A fitted model's guesses for known or invented materials

## Sc4P3 in I4/mmm
ML-r²SCAN results
interband ε2 (1.25 eV): 12.6

## Cs7AsTe2 in P2_1/m, monoclinic
ML-HSE results
estimated least direct gap with spin-orbit coupling: 1.24 eV

## CaGaSn3 in I4mm, tetragonal
ML-r²SCAN results
rms Fermi velocity: 10.7 ×10⁵ m/s

## Sr3Tb4Si4Ni3Rh5 in Immm, orthorhombic
ML-r²SCAN results
reflectance (450 nm): 47.6 %

## Cu5O8 in P-31m
ML-r2SCAN+U+rVV10 results
magnetisation: 0.040 T

## Zn3Be2S5 in Cm
ML-HSE results
estimated least direct gap: 4.26 eV

## SmPtP in P-6m2
ML-r²SCAN results
longitudinal sound speed: 4.45 km/s

## Y3GaTe2 in Immm, orthorhombic
ML-r2SCAN+rVV10 results
density: 5.83 g/cm³